Estimated by a model fitted to DFT

Formula  Symmetry  Case  Method  Remark  Result
Cu2O  Pn-3m  Cr atom at an interstitial site carrying total charge 0, cuprite  ML-estimated r2SCAN  -  hopping barrier for long-range diffusion 0.63 eV
rock-salt MgO  -  C on O's site next to Li on Mg's site  ML-estimated HSE06  -  binding energy (attraction positive) for C_O(+4) + Li_Mg(-1) → C_O–Li_Mg(+3) 2.82 eV
wurtzite GaN  -  one Cl atom in an interstitial position with substitutional C on the N site as its nearest neighbour  ML-estimated HSE06  shallow levels aren't counted  transition level above valence band (+2/+1) 0.1 eV
bixbyite In2O3  -  P on the In site paired with a In vacancy [-3]  ML-HSE06  -  diffusion barrier 2.42 eV